Crystal & Space group & Functional & c-axis hole effective mass [m0] \\
\hline
Na3SrP10 & P2_12_12_1 & ML-r²SCAN & 5.0 \\